Estimates for ideal, clean interfaces

## Sb2Te(0001) deposited on RbTmO2(10-14)
ML-estimated r²SCAN+rVV10 results
remark: this method failed a lab check: work of separation
work of separation (WoS): 0.34 J/m^2

## P4/nmm TaMoN(001) on I4/mmm In(001)
ML-estimated r²SCAN+rVV10 results
work of separation (WoS): 1.18 J/m^2

## I4/mcm V5Si3(100) on Pm-3m HfRu(110)
ML-estimated r²SCAN+rVV10 results
work of separation (WoS): 4.18 J/m^2

## NbP(101) deposited on β-Co(111)
ML-estimated r²SCAN+rVV10 results
work of separation (WoS): 3.77 J/m^2